Machine-learning estimates, not calculations

Task: estimate the ML-predicted HSE06 result for a Si-for-Al substitution complexed with a vanadium interstitial defect in wurtzite AlN (No. 186) (remark: shallow levels aren't counted).
Answer: E(+4/+3) - E_VBM 1.05 eV

Q: What does ML-predicted HSE06 give for an extra C atom between lattice sites and the Ti-on-C substitution on neighbouring sites in C (Fd-3m) (remark: shallow levels aren't counted)?
A: The transition level above valence band (0/-1) is 3.39 eV.